Estimates for ideal, clean interfaces

C2/m Ni3Sn4(001) on Fm-3m Ir(111); ML-predicted r2SCAN+rVV10; work of separation W$_{sep}$: 3.5 J m-2
ReO3-type UO$_{3}$(100)/tetragonal BaTiO$_{3}$(100) interface; ML-predicted r2SCAN+rVV10; work of separation W$_{sep}$: 1.1 J m-2
Cc Cu2SnS3(010) on P21/c Sr2B2O5(001); ML-predicted r2SCAN+rVV10; work of separation W$_{sep}$: 1 J m-2
Im-3m Li(110) on P42/mnm SnO2(101); ML-predicted r2SCAN+rVV10 (remark: this method failed a lab check: work of separation); work of separation W$_{sep}$: 3.5 J m-2